According to ML-HSE06 on a learned potential's paths, carbon vacancy migration in Ga2TeC2S6 (Cc, no. 9) (ion charge: 1, path: the easiest) has an E_mig of 1.19 eV.
At the ML-r2SCAN on a learned potential's paths level, strontium vacancy migration in Sr7PdSn8O24 (P4mm, no. 99) (ion charge: 1, path: the easiest) shows an E_mig of 3.49 eV.
At the ML-HSE06 on a learned potential's paths level, lead vacancy migration in Pb5La2S8 (C2/m, no. 12) (ion charge: 2, path: the easiest) shows an E_mig of 1.30 eV.
At the ML-HSE06 on a learned potential's paths level, promethium vacancy migration in PmScSO6 (Pmn21, no. 31) (ion charge: 3, path: the easiest) shows an E_mig of 2.94 eV.
According to ML-HSE06 on a learned potential's paths, selenium vacancy migration in PaSe3 (P21/m, no. 11) (path: the easiest) has an E_mig of 0.80 eV.
According to ML-HSE06 on a learned potential's paths, interstitial calcium diffusion in Ca6ZrO8 (Fm-3m, no. 225) (ion charge: 2, path: the easiest) has an E_mig of 3.01 eV.
According to ML-r2SCAN on a learned potential's paths, Au migration by the vacancy mechanism in Ba4AuGa (P4/mmm) (path: the easiest) has an E_mig of 1.27 eV.
At the ML-HSE06 on a learned potential's paths level, interstitial nickel diffusion in nickelous iodide (R-3m, no. 166) (ion charge: 2, path: the easiest) shows an E_mig of 0.96 eV.